AuRhNi [P1̄] / ML-DFT-r2SCAN / current spin polarization: 33 %